A fitted model's guesses for materials that may not exist

crystal & symmetry & case & method & remark & result \\
\hline
potassium tetrachlorostannate(II) (K$_{2}$SnCl$_{4}$) & No. 9 & S incorporated on the Cl sublattice & ML-DD-RSH-CAM & further charges may be stable & transition level above valence band (+1/0) 1.79 eV \\
K$_{2}$PuO$_{4}$ & No. 139 & - & ML-r2SCAN+U & - & hole mass 6.4 m_e \\
Ca$_{2}$Ce$_{5}$InAg$_{4}$ & No. 77 & - & ML-r2SCAN & - & plasma frequency 1.79 eV \\
SrMgO$_{2}$ & No. 63 & F incorporated on the O sublattice & ML-r2SCAN with HSE06 band edges & further charges may be stable & transition level above valence band (0/-1) 5.08 eV \\